Estimated by a model fitted to DFT

Al on Si's site next to interstitial H in zinc-blende SiGe (an ordered alloy) was studied in ML-HSE06 (remark: shallow levels aren't counted), where its 0/-2 thermodynamic level below the CBM equals 0.11 eV.
Within surrogate HSE06, an Al vacancy beside a C atom occupying an O site in theta-Al2O3 is found to have a charge-conserving binding energy for C_O(+2) + v_Al(-1) → C_O–v_Al(+1) of 6.39 eV.